Calculated results with some random noise added

We ran approximate hybrid DFT (HSE06) on Si on Hf's site next to Ta on Hf's site in HfO2 (space group Pca21) (remark: some electrons of Si_Hf–Ta_Hf(-6) may be the host's own; Si_Hf–Ta_Hf(-6) may not be converged; some electrons of Si_Hf–Ta_Hf(-7) may be the host's own; Si_Hf–Ta_Hf(-7) may not be converged; the host may rearrange around Si_Hf–Ta_Hf(-6)) and found that its transition level above valence band (-6/-7) is 5.87 eV.